Estimates, from a fitted model

# ML-estimated lattice contribution to the thermal conductivity [W/(m K)]; ML-estimated thermal conductivity [W/(m K)]; ML-estimated melting point T_m [K]
KNa2P | 1.11 1.68 943
GeAsBi3S7 | 0.65 0.66 934
Tl3CrGeTe7 | 0.469 0.451 744
AgBiO2 | 3.16 1.75 1201
KCdSb [P6_3/mmc] | 1.23 1.87 993
Mn23B6 | 16.2 8.1 1515
Cs4GeTe4 | 0.342 0.51 924
InSiO3 | 13.6 12.6 1566
Cu0.01Bi2Te2.76O0.24 [R-3m] | 0.69 0.93 827
Pt0.99Rh0.01As2 | 19.0 14.8 1613
CdAgP | 1.13 1.64 1046
Ba0.97Na0.03Ru2As2 [Fmmm] | 4.44 13.7 1652
In5As3Se3 | 3.30 2.53 1140
SrPt8As4 | 1.66 10.3 1454
ScAgSe2 | 0.84 1.08 1408
Al0.38In0.62CuTe2 | 3.94 2.62 1109
DyHfSb | 5.6 9.8 2264
Ce6Ba23P | 0.80 0.68 898
CdNbNi2Sb2 | 2.40 4.74 1267
AlSe | 14.9 14.3 1375
RbFe5O8 | 4.61 4.94 1612
ZnGeSb2 | 7.3 7.4 770
Pr0.891Ce0.009Fe4Sb12 | 1.27 1.60 1206
Gd0.8827Ho0.0273Fe4Sb11.97 | 1.38 1.69 1192
NiSn3 [P4_2/mnm] | 2.03 29.6 827
P0.05Sb0.95Ga | 14.9 13.2 958
LiLuSn [F-43m] | 5.5 3.55 1523
BaSb2Se | 0.86 1.81 1216
InSb0.97Bi0.03 | 6.0 7.3 776
Ge3Os | 4.21 7.5 1423
DyZr4As2 | 6.1 8.4 2113
PbSe0.1S0.9 | 1.26 1.34 1286